Surrogate-model predictions

Within ML-estimated HSE06, Li on W's site next to P on W's site in 2H-WSe2 is found to have a Fermi-level-dependent binding energy at the conduction band's bottom of -0.4 eV.
Ga on Cu's site next to a vacancy of Cu in cuprite Cu2O was studied in ML-predicted HSE06, where its binding energy for E_F pinned at the conduction band's bottom equals 0.13 eV.